Values estimated by a neural network for materials that may not exist (not first-principles results)

amorphous Ta39S37Sc24 oxynitride with 8% N | ML-DFT-r2SCAN (remark: a learned potential made the glass) | energy of formation -2.7 eV atom⁻¹
largely disordered Ca3Al on an a-HfSiO4 substrate | ML-DFT-r2SCAN (remark: a learned potential made the glass) | unrelaxed W_ad 3.1 J/m2